Machine-learning estimates for known or invented materials (not simulated directly):

ML-r²SCAN+U and HSE06 predicts that CaMn3O6 (space group P21/c) has an ε(0) of 15.0.

ML-DFT (r2SCAN) gives LuP3O9 (space group Cc) an ε(0) of 5.58.

ML-r²SCAN and r²SCAN+rVV10 gives HfSSe (space group P2_1/m, no. 11) an ε(0) of 24.5.

ML-r²SCAN+U gives NiO24Y11 (space group Immm, no. 71) an ε(0) of 15.7.

ML-DFT (r2SCAN) gives FO3RbSe (space group Pnma, no. 62) an ε(0) of 5.01.

ML-DFT (r2SCAN) predicts that Ca6NdO18Sm2Ta3 (space group P2_1, no. 4) has an ε(0) of 25.8.

ML-DFT (r2SCAN) gives Al5As2PSe3 (space group P1, no. 1) an ε(0) of 9.3.

ML-DFT (r2SCAN) predicts that ordered Ag2Se0.5S0.5 (space group Cmce, no. 64) has an ε(0) of 14.0.

ML-r²SCAN and r²SCAN+rVV10 gives Sr2MnZn3SnSe7 (space group P21) an ε(0) of 16.1.

ML-r²SCANh gives BCdLiSe3 (space group P-1, no. 2) an ε(0) of 7.7.

ML-r²SCANh predicts that N2Pr4Te3 (space group Pnma, no. 62) has an ε(0) of 19.5.

ML-r²SCAN+U and HSE06 gives Ca2Cd3F18HgMgNi2 (space group P2, no. 3) an ε(0) of 7.6.

ML-r²SCAN+U and HSE06 predicts that CaF5Mo (space group P2_1/c, no. 14) has an ε(0) of 5.56.

ML-DFT (r2SCAN) predicts that Ga2LaO6Y (space group Fddd, no. 70) has an ε(0) of 20.6.

ML-r²SCAN, with HSE06's ε∞ gives TiNbBaO6 (space group P21) an ε(0) of 27.1.

ML-DFT (r2SCAN) gives O11Sc2Ti4 (space group C2/c, no. 15) an ε(0) of 39.8.

ML-r²SCANh predicts that GaMoN3 (space group Cc, no. 9) has an ε(0) of 11.3.

ML-DFT (r2SCAN) gives Ba15La6Pr4Sb20 (space group I-43m, no. 217) an ε(0) of 24.6.

ML-r²SCAN+U and HSE06 predicts that BaMnO3 (space group R-3m) has an ε(0) of 22.2.

ML-hybrid DFT (HSE06) predicts that CaCe6O20P4 (space group P-1, no. 2) has an ε(0) of 16.5.

ML-DFT (r2SCAN) predicts that IrSSb (space group Pca2_1, no. 29) has an ε(0) of 18.8.

ML-DFT (r2SCAN) gives K3TlNp2S6 (space group C2/m) an ε(0) of 14.7.

ML-DFT (r2SCAN) predicts that Ag5As2Bi3O15Te5 (space group P4/nmm, no. 129) has an ε(0) of 22.3.

ML-DFT (r2SCAN) predicts that FeSnW (space group F-43m, no. 216) has an ε(0) of 52.1.